amorphous Ge₁₅.₃Si₁₄.₉Y₃.₇O₆₆
functional: ML-r2SCAN+rVV10
remark: a learned potential made the glass
mass density ρm: 3.28 g/cm^3

amorphous Zr55Mo45 oxide
functional: ML-r2SCAN+rVV10
remark: a learned potential made the glass
mass density ρm: 5.27 g/cm^3

amorphous Ge45Sb15Se40
functional: ML-r2SCAN+rVV10
remark: a learned potential made the glass
mass density ρm: 5.05 g/cm^3

amorphous aluminum-boron-tellurium (41 at.% Al, 5 at.% B and 54 at.% Te)
functional: ML-r2SCAN+rVV10
remark: a learned potential made the glass
mass density ρm: 4.50 g/cm^3

amorphous Al₂₂P₁₂.₉O₆₅.₂
functional: ML-r2SCAN+rVV10
remark: a learned potential made the glass
mass density ρm: 2.73 g/cm^3

amorphous indium-germanium-selenium-sulfur (27 at.% In, 18 at.% Ge, 32 at.% Se and 23 at.% S)
functional: ML-r2SCAN+rVV10
remark: a learned potential made the glass
mass density ρm: 4.89 g/cm^3

amorphous Ti33Mg29Zn23Al15 oxide
functional: ML-r2SCAN+rVV10
remark: a learned potential made the glass
mass density ρm: 3.89 g/cm^3

amorphous B₁₄.₃In₁₀Sn₆.₄W₅O₆₄.₃
functional: ML-r2SCAN+rVV10
remark: a learned potential made the glass
mass density ρm: 5.27 g/cm^3

amorphous Si70Ba26Ir4 oxide
functional: ML-r2SCAN+rVV10
remark: a learned potential made the glass
mass density ρm: 3.50 g/cm^3

amorphous Nb₁₆.₈Si₁₀.₄Te₃.₄O₆₉.₅
functional: ML-r2SCAN+rVV10
remark: a learned potential made the glass
mass density ρm: 3.68 g/cm^3

amorphous Si₂₅.₇Al₁₄.₅B₁.₂O₂₅.₈N₃₂.₈
functional: ML-r2SCAN+rVV10
remark: a learned potential made the glass
mass density ρm: 2.91 g/cm^3

amorphous Si₂₂.₄B₆.₅Zr₅.₅O₆₅.₆
functional: ML-r2SCAN+rVV10
remark: a learned potential made the glass
mass density ρm: 2.60 g/cm^3

amorphous Zn₂₅.₅Sn₁₂.₆Hf₃.₈O₅₈.₂
functional: ML-r2SCAN+rVV10
remark: a learned potential made the glass
mass density ρm: 6.48 g/cm^3

amorphous Al₃₅.₇Ca₅.₃O₅₈.₉
functional: ML-r2SCAN+rVV10
remark: a learned potential made the glass
mass density ρm: 3.07 g/cm^3

58Ta2O5–42Al2O3 glass (mol%)
functional: ML-r2SCAN+rVV10
remark: a learned potential made the glass
mass density ρm: 6.22 g/cm^3

amorphous antimony-phosphorus-sulfur (16 at.% Sb, 39 at.% P and 45 at.% S)
functional: ML-r2SCAN+rVV10
remark: a learned potential made the glass
mass density ρm: 3.12 g/cm^3